Neural-network predictions for known or invented materials.

ML-r²SCAN with spin–orbit coupling run on C₁₈H₁₇FN₂O (P-1) finished: spin-splitting strength α in the conduction band = 0.0000 eV Å
ML-r²SCAN with spin–orbit coupling run on La3Al5O12 (Ia-3d) finished: spin-splitting strength α in the conduction band = 0.0000 eV Å
ML-r²SCAN with spin–orbit coupling run on Ca₂ZnP₂ (Pmm2) finished: spin-splitting strength α in the conduction band = 0.0719 eV Å
ML-r²SCAN with spin–orbit coupling run on BaPb2Si2O7 (I4/mmm) finished: spin-splitting strength α in the conduction band = 0.0000 eV Å
ML-r²SCAN with spin–orbit coupling run on Cs₂HfTe₃ (Cmcm) finished: spin-splitting strength α in the conduction band = 0.0000 eV Å
ML-r²SCAN with spin–orbit coupling run on CeBiNSe₂ (P4/nmm) finished: spin-splitting strength α in the conduction band = 0.0000 eV Å
ML-r²SCAN with spin–orbit coupling run on B₁₁H₈F₂ (P-31m) finished: spin-splitting strength α in the conduction band = 0.0000 eV Å
ML-r²SCAN with spin–orbit coupling run on KAgZrS3 (Cmcm) finished: spin-splitting strength α in the conduction band = 0.0000 eV Å
ML-r²SCAN with spin–orbit coupling run on Ga₄Te₃ (Pnnm) finished: spin-splitting strength α in the conduction band = 0.0000 eV Å
ML-r²SCAN with spin–orbit coupling run on CsAuPSeS₂ (C2/m) finished: spin-splitting strength α in the conduction band = 0.0000 eV Å
ML-r²SCAN with spin–orbit coupling run on Na₅ReO₆ (C2/m) finished: spin-splitting strength α in the conduction band = 0.0000 eV Å
ML-r²SCAN with spin–orbit coupling run on Ba₆Te₄SO (P-3m1) finished: spin-splitting strength α in the conduction band = 0.0000 eV Å
ML-r²SCAN with spin–orbit coupling run on indium(III) phosphate (InPO₄) (Pnna) finished: spin-splitting strength α in the conduction band = 0.0000 eV Å
ML-r²SCAN with spin–orbit coupling run on Al₆Zn₃Sb₄As₃P (R32) finished: spin-splitting strength α in the conduction band = 0.1242 eV Å
ML-r²SCAN with spin–orbit coupling run on Rb₂SnU₃O₁₂ (R-3m) finished: spin-splitting strength α in the conduction band = 0.0000 eV Å
ML-r²SCAN with spin–orbit coupling run on SrNdGaO₄ (P2₁/c) finished: spin-splitting strength α in the conduction band = 0.0000 eV Å
ML-r²SCAN with spin–orbit coupling run on CsLuO₂ (C2/c) finished: spin-splitting strength α in the conduction band = 0.0000 eV Å
ML-r²SCAN with spin–orbit coupling run on C20H36N4O4P2Se4 (P-1) finished: spin-splitting strength α in the conduction band = 0.0000 eV Å
ML-r²SCAN with spin–orbit coupling run on InTa(AsO₄)₂(SO₄) (Pm) finished: spin-splitting strength α in the conduction band = 0.1121 eV Å
ML-r²SCAN with spin–orbit coupling run on RbBe₂Br₅ (C2) finished: spin-splitting strength α in the conduction band = 0.0786 eV Å
ML-r²SCAN with spin–orbit coupling run on Ca3GeTePtO10 (I4/m) finished: spin-splitting strength α in the conduction band = 0.0000 eV Å
ML-r²SCAN with spin–orbit coupling run on YLu₂Sc₃Te₉ (P1) finished: spin-splitting strength α in the conduction band = 0.1367 eV Å
ML-r²SCAN with spin–orbit coupling run on Cs₃In(OH)₆ (P1) finished: spin-splitting strength α in the conduction band = 0.0647 eV Å
ML-r²SCAN with spin–orbit coupling run on C16H13Cl2NO (P21/m) finished: spin-splitting strength α in the conduction band = 0.0000 eV Å
ML-r²SCAN with spin–orbit coupling run on CsLiTiO₃ (Cmcm) finished: spin-splitting strength α in the conduction band = 0.0000 eV Å
ML-r²SCAN with spin–orbit coupling run on B₁₂H₁₁W₃AuN (P-1) finished: spin-splitting strength α in the conduction band = 0.0000 eV Å
ML-r²SCAN with spin–orbit coupling run on K3RbH2I2 (R-3m) finished: spin-splitting strength α in the conduction band = 0.0000 eV Å
ML-r²SCAN with spin–orbit coupling run on C₁₂H₁₂BaCl₂N₂O₂ (P-1) finished: spin-splitting strength α in the conduction band = 0.0000 eV Å
ML-r²SCAN with spin–orbit coupling run on CaSb₄PbBr₄ (P-3m1) finished: spin-splitting strength α in the conduction band = 0.0000 eV Å
ML-r²SCAN with spin–orbit coupling run on C₃H₈PNaO₆S (P2₁/c) finished: spin-splitting strength α in the conduction band = 0.0000 eV Å
ML-r²SCAN with spin–orbit coupling run on YMg3AsP2 (P21/m) finished: spin-splitting strength α in the conduction band = 0.0000 eV Å
ML-r²SCAN with spin–orbit coupling run on Na2HfTeSe2 (Cmcm) finished: spin-splitting strength α in the conduction band = 0.0000 eV Å